Throughout this document, values are a machine-learned model's estimates of what the named functional would produce, not calculations or measurements. Some random noise has been added.

Checked the ML-r2SCAN+rVV10 work of separation (relaxed, with the impurity staying on whichever surface gives the lower energy) for Pb(001) on ζ-Fe2N-type Mo2C(111) with Cl impurities at 6.8e14 cm⁻² where the two meet (remark: this method has passed no lab check, and failed one on pairs that react) and got 0.5 J/m².
The relaxed work of separation (impurity left on the energetically preferred surface) that ML-r2SCAN assigns to the Mo(110)/Pd-ended delafossite-type PdCoO2(0001) interface with 5.8e14 S atoms per square centimetre (remark: not checked against measurements) is 2.1 J/m².
Evaluating the relaxed separation energy per unit area for Pd(111)/WO3(010) (monoclinic tungsten trioxide structure) with S at a coverage of 2/3 ML between film and substrate (remark: not checked against measurements) with ML-r2SCAN gives 0.07 J/m².
Turning to Al-ended AlB2(0001) (aluminium diboride structure) covered first with B at an areal density of 5.5 nm^-2 and then with Cd(0001) (remark: this method has passed no lab check, and failed one on pairs that react), the ML-r2SCAN+rVV10 relaxed work of separation amounts to 0.56 J/m2.
Q: What is the ML-r2SCAN+rVV10 work of separation (relaxed, with the impurity staying on whichever surface gives the lower energy) for the La(001)/β-YF3-type YF3(010) stack with an amount of F equivalent to 1.50 ML between the layers (remark: this method failed a lab check: a work of adhesion's change between two substrates)? A: about 1.12 J/m².
Using ML-r2SCAN+rVV10, we find that the relaxed work of adhesion for Au(111) on BaO-ended cubic perovskite-type BaZrO3(001) with an amount of B equivalent to 0.46 ML between them (remark: this method failed a lab check: a work of adhesion's change between two substrates) is 2.32 J/m2.
